Estimates, from a fitted model

# ML-estimated fundamental band gap [eV]; ML-estimated temperature of fusion [K]; ML-estimated enthalpy of formation ΔH_f [eV per atom]; ML-estimated modulus of elasticity [gigapascals]
Co0.04Cu0.96C2N3: 3.8 475 0.37 17.1
KGdSe2: 3.1 1685 -2.0 56
TaCu2.91Ag0.09Se4: 2.4 1295 -0.56 51
Ca0.8Ba0.2CuO3 (P63/mmc, #194): 1.1 1370 -1.7 134
Mg5In3O9F: 4.4 2113 -2.6 187
Co0.5Zn0.5I2: 3.2 693 -0.51 21.5
Ba2NbGaS6: 1.7 1439 -1.6 61
Ca3P2Se8: 2.2 1175 -1.1 43.6
Rb2Sn2Br3I3: 1.7 630 -1.2 18.2
KInGeSe4: 2.3 956 -0.77 25.9
Ba2Hg0.06Zn0.14B2S5.2: 3.3 1195 -1.4 40.5
RbIn0.6Y0.4S2: 3.2 1327 -1.5 43.2
BiOBr0.9I0.1: 2.3 884 -1.2 54
CsMnI1.7Br1.3: 3.7 854 -1.4 15.7
Sb2FeS2: 0.62 1075 -0.35 91
KSrYS3: 3.9 1813 -2.3 70